Estimates, from a fitted model

For each compound: ML-estimated band gap [eV]; ML-estimated characteristic Debye temperature [kelvins]; ML-estimated thermal conductivity λ [W/(m K)]; ML-estimated bulk modulus [gigapascals]; ML-estimated rigidity modulus [GPa]
RbIn(AgS2)2 = 2.1 185 0.61 31.4 12.9
Ag0.42Bi2Se0.9S2.1 = 0.70 171 0.61 46.5 18.6
Sr13Si12.6Ge1.4O = 0.64 319 1.23 50.1 31.0
Cs0.17K0.83I = 5.7 120 1.35 11.7 5.6
Ge0.1Ba0.9Se0.91S0.09 = 2.5 204 0.98 41.2 21.9
BaZrS0.63Se2.37 = 1.4 231 0.94 60 29.2
TaAgSe2S7 = 1.6 195 1.23 21.3 12.4
Cu3Bi6Se0.05S9.95I = 0.73 198 0.497 42.4 19.9
BaCu2Se6 = 1.4 211 0.78 37.0 18.4
BaGeS2 = 2.6 224 1.28 35.7 18.3
Li3.3H0.7NBr = 3.4 370 2.15 27.8 21.0
Bi1.92Sb0.08Se3 [R-3m, rhombohedral] = 0.33 180 1.05 42.0 19.9
FeBrO [Pmmn, orthorhombic] = 2.2 236 7.1 33.4 19.0
Li2ZnGe0.5Sn0.5S4 [Pna21, orthorhombic] = 3.0 328 3.45 44.0 19.7
Ba4Bi3Se8I = 1.0 181 0.501 36.2 20.0
La0.08In1.92Te3 = 1.1 157 0.72 24.1 12.2